formula & space group & method & ħω_p (r²SCAN) [eV] \\
\hline
Ge6Mo2W2N9 & I212121 & ML-DFT (r2SCAN) & 2.50 \\